Approximate values from a learned model for possibly hypothetical materials (not calculations).

When KSr2BiF8 (space group Cmce) (temperature: 300) is calculated with ML-r²SCAN, the mean lattice thermal conductivity with one isotope of each element at 300 K by the Boltzmann equation in r2SCAN is 1.9 W/(m K).
When amorphous La51Si49 oxynitride with 18% N is calculated with ML-r²SCAN with HSE06's shift (remark: a learned potential made the glass; this method failed a lab check), the predicted Tauc gap is 4.7 eV.
When Mn2Fe2Ge2GaAl (space group P4mm) is calculated with ML-r²SCAN, the energy of formation is -0.1 eV per atom.
When TaMnFeGe (space group F-43m) is calculated with ML-r²SCAN, the predicted band gap is 0.4 eV.
We ran ML-r²SCAN+U+rVV10 on AgMnInO4 (space group Pnma) and found that its bulk modulus is 160 GPa.
We ran ML-HSE06, on the structure from r²SCAN+U on Ba2Ca(OH)6 (space group P21/c) and found that its electronic permittivity is 2.9.
When LaAl3(BO3)4 (space group R32) is calculated with ML-r²SCAN, the hole mass is 7 m_e.
We ran ML-r²SCAN on LiCdZnGaO4 (space group Pc) (at 300 K) and found that its isotopically pure lattice thermal conductivity is 9 W/(m K).
We ran ML-r²SCANh on ZrWO5 (space group Pnma) (remark: without LO-TO splitting) and found that its top optical phonon is 1051 cm⁻¹.
When a film of Fd-3m C(100) on R-3m As(0001) is calculated with ML-r²SCAN+rVV10 (remark: this method failed a lab check), the work of separation is 2.0 J/m².
We ran ML-r²SCAN on W52Ni38Si10 amorphous alloy (remark: a learned potential made the glass) and found that its density is 14.9 g/cm³.
We ran ML-r²SCAN+rVV10 on Pr(CO3)3·6H2O (space group P-1) and found that its mean electron mass is 16 electron masses.
We ran ML-HSE06+SOC on the InAs/AlAs0.625Sb0.375 heterojunction, strained to Al0.375Ga0.625P (001) (remark: this method failed a lab check) and found that its electron barrier from the first layer into the second is 0.4 eV.
When Y3Zr4Nb6Al14Ir4 (space group I212121) is calculated with ML-r²SCAN, the resistivity at 300 K is 95 μΩ cm.
When the (0001) face of Ta10Ge7 (space group P-31m) is calculated with ML-RPBE, the adsorption energy of H by RPBE is -0.9 eV.
When CuIn3Si2 (space group Pca21) is calculated with ML-r²SCAN, the predicted band gap is 0.0 eV.